a-(Hf0.66Ti0.34)O2 by ML-r2SCAN meta-GGA (remark: a learned potential made the glass) → static dielectric constant 22
a-Zr-Si-Y-O (cation ratio Zr:Si:Y = 38:36:26) by ML-r2SCAN meta-GGA (remark: a learned potential made the glass) → static dielectric constant 14
amorphous As16Sb26Se58 by ML-r2SCAN meta-GGA (remark: a learned potential made the glass) → static dielectric constant 21
a-Si25.4B12.9Y3.3O24.5N33.8 by ML-r2SCAN meta-GGA (remark: a learned potential made the glass) → static dielectric constant 7.1
a-Ti-Zn-O (cation ratio Ti:Zn = 77:23) by ML-r2SCAN meta-GGA (remark: a learned potential made the glass) → static dielectric constant 28
a-Bi25.5La17O44.8N12.6 by ML-r2SCAN meta-GGA (remark: a learned potential made the glass) → static dielectric constant 25
a-Te-Si-Ge (27 at.% Si and 7 at.% Ge, balance Te) by ML-r2SCAN meta-GGA (remark: a learned potential made the glass) → static dielectric constant 12
amorphous Al46Ta31Ge23 oxide by ML-r2SCAN meta-GGA (remark: a learned potential made the glass) → static dielectric constant 10